These calculated values have been blurred a little, so none is exact.

Note on C in place of As at the interface of Al0.5Ga0.5As on GaAs(001) (0.78×10¹⁴ per cm²): segregation energy from bulk GaAs with approximate r²SCAN is -0.19 eV.
For S in place of Ge or Si at the interface of Si0.75Ge0.25 on Si(110) (1.19×10¹⁴ per cm²) (remark: the alloy is an ordered stand-in), the approximate r²SCAN E_seg (from bulk Si) is -0.09 eV.
For the E_seg (from bulk Ge) of interstitial copper at the interface of GaAs grown on (001)-oriented germanium (sheet concentration of 0.78×10¹⁴ atoms/cm²) (remark: another sort of site lies lower), approximate r²SCAN yields 0.0 eV.
For the segregation energy from bulk In0.25Ga0.75N for O in place of N at the interface of In0.25Ga0.75N on GaN(0001) (0.95×10¹⁴ per cm²), the approximate r²SCAN value is about 0.0 eV.
The E_seg (from bulk Si) that approximate r²SCAN assigns to interstitial bromine at the interface of GaP grown on (001)-oriented silicon (sheet concentration of 0.84×10¹⁴ atoms/cm²) is about 0.30 eV.
[approximate r²SCAN] The segregation energy from bulk Si0.5Ge0.5 for the Si0.5Ge0.5/Si(001) heterostructure with an interfacial Ge or Si atom replaced by As (sheet concentration of 1.69×10¹⁴ atoms/cm²) (remark: the alloy is an ordered stand-in) is about -0.18 eV.
Result for C replacing As at the interface between In0.25Ga0.75As and the GaAs(001) substrate (sheet concentration of 1.56×10¹⁴ atoms/cm²), approximate HSE level, segregation energy from bulk GaAs: -0.11 eV.
